Machine-learning estimates, not calculations

{"formula": "barium peroxide (001)/NaErS2(10-14) junction", "xc": "ML-estimated r²SCAN+rVV10", "work of separation per unit area [J/m²]": 1.2}
{"formula": "Cmcm La3TaO7(001) on I41/amd BaCu2O2(001)", "xc": "ML-estimated r²SCAN+rVV10", "work of separation per unit area [J/m²]": 1.3}